Surrogate-model predictions for possibly hypothetical materials

formula & method & remark & work of separation W_sep without relaxation [J/m2] \\
\hline
Au3Ti on amorphous Al2O3 & ML-DFT (r2SCAN) & a learned potential made the glass & 1.43 \\
a-ZrO2 covered by Ba3Ti & ML-DFT (r2SCAN) & a learned potential made the glass & 3.17 \\
a-HfO2 covered by crystalline Ta3TiN4 & ML-DFT (r2SCAN) & a learned potential made the glass & 1.28 \\
Ta3Zn on amorphous HfO2 with 4.5 O/nm² between them & ML-DFT (r2SCAN) & a learned potential made the glass & 3.17 \\
a-Al2O3 covered by NiAl & ML-DFT (r2SCAN) & a learned potential made the glass & 1.56 \\
a-ZrO2 covered by crystalline NbPt & ML-DFT (r2SCAN) & a learned potential made the glass & 3.64 \\
a-HfO2 covered by Y3Ba & ML-DFT (r2SCAN) & a learned potential made the glass & 3.15 \\
largely disordered CaCd on amorphous ZrO2 with 2 O/nm² between them & ML-DFT (r2SCAN) & a learned potential made the glass & 3.46 \\